formula & space group & theory & least unscreened plasma energy over polarisations [eV] \\
\hline
MgAg₂Sn & P4/mmm, no. 123 & ML-DFT (r2SCAN) & 6.7 \\
HfCoH & Cmcm, no. 63 & ML-DFT (r2SCAN) & 2.6 \\
Ta₂NbMoB₄ & Amm2, no. 38 & ML-DFT (r2SCAN) & 4.7 \\
Hf3Zr7Ga3Sb3 & P-62m & ML-DFT (r2SCAN) & 2.0 \\
CaMg₂Zn₁₂Fe₂SiRu & I-4m2, no. 119 & ML-DFT (r2SCAN) & 2.4 \\
ScGe₂Mn₃ & P4/mmm, no. 123 & ML-DFT (r2SCAN) & 2.2 \\
Zr3FeZn2 & P4/mmm & ML-DFT (r2SCAN) & 2.1 \\
YTiC₂ & P6₃/mmc, no. 194 & ML-DFT (r2SCAN) & 3.3 \\
Ca3Pd4As4 & Immm & ML-DFT (r2SCAN) & 2.9 \\
YNi2Zn2 & P4/mbm & ML-DFT (r2SCAN) & 3.9 \\
Y₃PtN & Cmcm, no. 63 & ML-DFT (r2SCAN) & 1.4 \\
Ag₇Ge₂ & I4₁/acd, no. 142 & ML-DFT (r2SCAN) & 4.2 \\
Na₂Hf₅N₆ & Amm2, no. 38 & ML-DFT (r2SCAN) & 1.5 \\
Hf₄Sb₁₁PdW₂₁ & C2/m, no. 12 & ML-DFT (r2SCAN) & 1.8 \\
TiTaMo₄ & P4/mmm, no. 123 & ML-DFT (r2SCAN) & 5.7 \\
Cu6Sb6Sn & Immm & ML-DFT (r2SCAN) & 4.8 \\
Ba₂AgGa₄Sn₃ & P-4m2, no. 115 & ML-DFT (r2SCAN) & 1.5 \\
ThCu₄Zn₂ & I4/mmm, no. 139 & ML-DFT (r2SCAN) & 4.5 \\
SrAu₂Sn₃ & P4mm, no. 99 & ML-DFT (r2SCAN) & 3.3 \\
La₄Hf₈Zn₇Si₈SnPd₄ & I-4m2, no. 119 & ML-DFT (r2SCAN) & 1.2 \\
Nb16Si8P7S & P4/mnc & ML-DFT (r2SCAN) & 2.0 \\
Ba3LaMg2Fe8Ge6 & Pmmm & ML-DFT (r2SCAN) & 1.1 \\
YMgSn & P-6m2, no. 187 & ML-DFT (r2SCAN) & 2.9 \\
Pd₅CuAu₄ & P4/mmm, no. 123 & ML-DFT (r2SCAN) & 5.7 \\
Y₄RhPtGe₂ & R-3m, no. 166 & ML-DFT (r2SCAN) & 3.6 \\
Sc₂Ir₂Zn & Immm, no. 71 & ML-DFT (r2SCAN) & 3.4 \\
La₃MgAs₂ & Cmmm, no. 65 & ML-DFT (r2SCAN) & 1.7 \\
Zr₃NiPt₂ZnV₂ & Amm2, no. 38 & ML-DFT (r2SCAN) & 1.6 \\
Y₄GeBiSe₂ & P2/m, no. 10 & ML-r²SCAN+rVV10 & 3.4 \\
NbZrPt5 & P4/mmm & ML-DFT (r2SCAN) & 2.8 \\
OGa₇ & P-6m2, no. 187 & ML-DFT (r2SCAN) & 6.0 \\
SrY₂Ag & Cmcm, no. 63 & ML-DFT (r2SCAN) & 1.6 \\